R-3m CsICl2(11-20) on Fd-3m Ge(111), fit 2 / ML-r2SCAN+rVV10 (remark: this method failed a lab check) / interface separation energy 0.90 J m-2
Fm-3m Ag(100) on R-3m NaLuS2(10-14), fit 2 / ML-r2SCAN+rVV10 with HSE06 band edges (remark: this method failed a lab check) / Schottky barrier height for electrons 0.87 eV